Estimates for ideal, clean interfaces

Nb4AlC3(0001) on YAg(100) | ML-predicted r2SCAN+rVV10 | work of separation 2.98 J m⁻²
ZnTe(110) on As2SO6(001) | ML-predicted r2SCAN+rVV10 | work of separation 0.23 J m⁻²
Al(111) on VH2(111) | ML-predicted r2SCAN+rVV10 | work of separation 1.81 J m⁻²
NbIr(110) on CaMgC2O6(10-14) | ML-predicted r2SCAN+rVV10 (remark: this method failed a lab check: work of separation) | work of separation 1.07 J m⁻²
RhTe(10-10) on AgInS2(110) | ML-predicted r2SCAN+rVV10 (remark: this method failed a lab check: work of separation) | work of separation 0.82 J m⁻²
R32 Ni3S2(10-11) on Im-3m Ta(100) | ML-predicted r2SCAN+rVV10 | work of separation 3.81 J m⁻²
F-43m TiCoSb(110) on I-42d CdGeAs2(101) | ML-predicted r2SCAN+rVV10 | work of separation 1.63 J m⁻²
R-3 Mo3Te4(10-11) on P212121 BeO2H2(001) | ML-predicted r2SCAN+rVV10 (remark: this method failed a lab check: work of separation) | work of separation 0.28 J m⁻²
P4/mmm CuAu(001) on R-3m RbTmS2(10-14) | ML-predicted r2SCAN+rVV10 (remark: this method failed a lab check: work of separation) | work of separation 1.41 J m⁻²
P42/mnm MgH2(100) on F-43m CdTe(100) | ML-predicted r2SCAN+rVV10 | work of separation 0.5 J m⁻²
Ti3AlC2(0001) on Th(111) | ML-predicted r2SCAN+rVV10 | work of separation 2.97 J m⁻²
V3Sn(100) on TbTe(100) | ML-predicted r2SCAN+rVV10 | work of separation 1.64 J m⁻²